Output of a DFT surrogate for materials that may not exist (not first-principles results).

crystal	symmetry	case	theory	remark	result
TaN(10-10) (P-6m2)/tetragonal ZnGa2Se4(100) Schottky contact	-	-	ML-r²SCAN+rVV10 with HSE06 band edges	this method failed a lab check	electron injection barrier 0.96 eV
CdGaPSe	R3m	Cd migration by the vacancy mechanism, charge: 2, path: the easiest	ML-r²SCAN+rVV10 on a learned potential's paths	-	migration barrier 0.75 eV
orthorhombic Be2Rb2Sb2Te3O3	P2221, No. 17	rubidium-on-beryllium antisite defect, in the growth that favours it most	ML-r²SCAN+rVV10 with HSE06 band edges	further charges may be stable	defect formation enthalpy with the Fermi energy at midgap 2.51 eV
Au(111) on top of LaB6(111)	-	-	ML-r²SCAN+rVV10	this method failed a lab check	work of separation W_sep 1.58 J m⁻²
Ga2GeSe	I-42d	Si on Ga's site	ML-HSE	further charges may be stable	(+/0) thermodynamic transition level above the valence band edge 1.20 eV
rhombohedral AgYSeS	R-3m, No. 166	silver-on-yttrium antisite defect, in the growth that favours it most	ML-r²SCAN+rVV10 with HSE06 band edges	further charges may be stable	defect formation enthalpy with the Fermi energy at midgap 0.46 eV
amorphous SiO2/HfO2 stack with an oxide layer whose cations are 75% sodium and 25% indium	-	-	ML-r²SCAN	a learned potential made the glass; this method failed a lab check; the HfO2 is largely crystalline	threshold voltage shift -1.331 V
Ti3SiC2/β-Ga2O3(001) metal-semiconductor junction	-	-	ML-r²SCAN with HSE06 band edges	this method failed a lab check	electron injection barrier -0.13 eV